Predictions of a model fitted to DFT for known or invented materials.

ML-r²SCAN+rVV10 with HSE06 band edges predicts that Fm-3m YSe(100) on Fm-3m Li2Te(111) (remark: this method failed a lab check) has a Schottky barrier Φ_n of 0.59 eV.
ML-r²SCAN+rVV10 with HSE06 band edges predicts that Pt6Si5(001) on top of Sb2TeSe2(0001) (remark: this method failed a lab check) has a Schottky barrier Φ_n of -0.14 eV.
ML-r²SCAN+rVV10 with HSE06 band edges gives Co2FeAl(110) on top of Sb2S3(100) (remark: this method failed a lab check) a Schottky barrier Φ_n of 0.82 eV.
ML-r²SCAN+rVV10 with HSE06 band edges gives Fm-3m Rh(110) on Fm-3m PbTe(100) (remark: this method failed a lab check) a Schottky barrier Φ_n of -0.07 eV.